Estimated by a model fitted to DFT

4H-SiC in P63mc, hexagonal, substitutional vanadium impurity at the C site complexed with a substitutional Ti impurity at the Si site
functional: ML-predicted HSE
remark: shallow levels aren't counted
acceptor level (0/−) below Ec: 0.54 eV